MgSn2O3 (space group Pnma), (100) surface, from the bulk band edges by ML-r²SCAN -> CBM depth below vacuum 3.30 eV
Cu6Zn3As4S12 (space group R3), (10-11) surface, from the bulk band edges by ML-r²SCAN -> CBM depth below vacuum 4.31 eV
Zn4Al6O12Te (space group I-43m), (100) surface plane, from the bulk band edges by ML-HSE06 -> CBM depth below vacuum 3.74 eV
In31SbO48 (space group R3), (02-21) surface, from the bulk band edges by ML-HSE06 -> CBM depth below vacuum 4.60 eV
Zn2Si2As3P (space group C2), (110) surface plane, from the bulk band edges by ML-HSE06 -> CBM depth below vacuum 3.65 eV
MgThN2 (space group I41/amd), (101) surface, from the bulk band edges by ML-r²SCAN -> CBM depth below vacuum 1.79 eV
Se11MoO36 (space group Pmmm), (001) surface plane, from the bulk band edges by ML-r²SCAN -> CBM depth below vacuum 7.63 eV
Na2ZrTeO6 (space group R3), (2-1-16) surface plane, from the bulk band edges by ML-r²SCAN -> CBM depth below vacuum 2.77 eV